Crystal	Symmetry	System	Theory	Remark	Result
monolayer TiS3 on HfSiS	-	-	ML-r2SCAN+rVV10	-	work per unit area to rigidly separate the interface 0.33 J m-2
K3Np3HfS8	R-3m	Sb on S's site	ML-HSE06	further charges may be stable	charge-state transition level (0/+) referenced to the VBM 0.26 eV
amorphous Mo90Zr10 oxide	-	-	ML-r2SCAN+rVV10	a learned potential made the glass	energy of formation from the elements -2.36 eV per atom
P63/mmc Be(0001) on I-43d Th3P4(100)	-	-	ML-r2SCAN+rVV10 with HSE06 band edges	this method failed a lab check	electron Schottky barrier -0.10 eV